A fitted model's guesses for known or invented materials

ML-r2SCAN+rVV10 predicts that C11H12N2O4S (space group P-1) has a predicted VBM–CBM gap of 2.53 eV.